Machine-learning estimates, not calculations

1. bixbyite In2O3, I at an O site beside a Fe_In substitution: ML-predicted HSE06 (remark: shallow levels aren't counted) +3/+1 thermodynamic level (from VBM) 0.68 eV
2. wurtzite ZnO, one Nb atom in place of a host Zn atom immediately neighbouring the Zn monovacancy: ML-predicted HSE06 (remark: shallow levels aren't counted) position of the +2/+1 level above the VBM 0.05 eV
3. polar orthorhombic HfO2, nearest-neighbour pair of Cu at an interstitial site and one Fe atom in an interstitial position: ML-estimated HSE06 (remark: shallow levels aren't counted) transition level for -1/-3 relative to the VBM 5.49 eV
4. α-Al2O3, nearest-neighbor pair of Zn substituting for Al and Fe substituting for Al: ML-HSE06 (remark: shallow levels aren't counted) +2/+1 charge-state transition energy above the VBM 0.2 eV